# Surrogate-model predictions for possibly hypothetical materials

Crystal & Symmetry & Theory & Plasma energy ħω_p [eV] \\
\hline
Ni$_6$SiSb & P4/mmm, tetragonal & ML-DFT (r2SCAN) & 2.87 \\